Values estimated by a neural network for real and hypothetical materials (not simulated directly):

When BaSrCr4C4O16 [I-4c2] is calculated with ML-HSE06, on the structure from r2SCAN+U, the ε∞ (HSE06) is 3.12.
When HgBe4F10 [C2/m] is calculated with ML-r²SCAN, the electronic contribution to the dielectric constant from r2SCAN is 2.01.
When ScPuWO6 [P42nm] is calculated with ML-HSE06, the ε_inf is 4.97.
We ran ML-r²SCAN on Rb3TaSe4 [I-43m] and found that its electronic contribution to the dielectric constant from r2SCAN is 3.78.